Machine-learning estimates, not calculations

## film of Ca$_{3}$SiO(110) [Pnma] on Si(111) [Fd$\bar{3}$m]
ML-predicted r²SCAN+rVV10 results
work of separation: 2.08 J/m²

## Pt$_{3}$Sn(111) bonded to MoSi-terminated Mo$_{3}$Si(001)
ML-predicted r²SCAN+rVV10 results
remark: this method has passed no lab check, and failed one on pairs that react
work of separation: 3.73 J/m²

## P-6m2 ZrTe(10-10) on Pnnm FeP2(101)
ML-predicted r²SCAN+rVV10 results
remark: this method failed a lab check: work of separation
work of separation: 1.62 J/m²

## I41/amd Sn(100) on P-3m1 MgCl2(0001)
ML-predicted r²SCAN+rVV10 results
remark: this method failed a lab check: work of separation
work of separation: 0.23 J/m²

## film of LiPd(10$\bar{1}$0) [P$\bar{6}$m2] on VB(111) [Cmcm]
ML-predicted r²SCAN+rVV10 results
work of separation: 3.42 J/m²

## film of NbB$_{2}$(0001) [P6/mmm] on Pt(110) [Fm$\bar{3}$m]
ML-predicted r²SCAN+rVV10 results
work of separation: 5.99 J/m²

## film of Ta$_{3}$B$_{2}$(110) [P4/mbm] on YCu$_{5}$(11$\bar{2}$1) [P6/mmm]
ML-predicted r²SCAN+rVV10 results
work of separation: 3.77 J/m²

## film of GdSb(100) [Fm$\bar{3}$m] on Ni$_{3}$S$_{2}$(10$\bar{1}$1) [R32]
ML-predicted r²SCAN+rVV10 results
work of separation: 1.55 J/m²